Machine-learning estimates for materials that may not exist

With ML-r²SCAN and HSE06, we obtain for Sr2FeN3 in P-1 a static relative permittivity of 16.2.